Machine-learning estimates, not calculations

La on Ti's site next to Mg on Ti's site in anatase (TiO2) was studied in ML-HSE06, where its charge-conserving binding energy for La_Ti(-1) + Mg_Ti(0) → La_Ti–Mg_Ti(-1) equals 0.54 eV.

Within ML-predicted HSE06, manganese replacing a gallium atom next to sulfur at a nitrogen site in wurtzite GaN is found to have a binding energy with the Fermi level at mid-gap of 0.85 eV.